Q: What does ML-r2SCAN give for Sr4Zr4O11 (space group P1)?
A: The clamped-ion dielectric permittivity ε(∞) is 5.92.

Task: estimate the ML-r2SCAN result for glassy Si0.73Sn0.15Mg0.12O1.88 (remark: a learned potential made the glass).
Answer: DC dielectric constant 5.58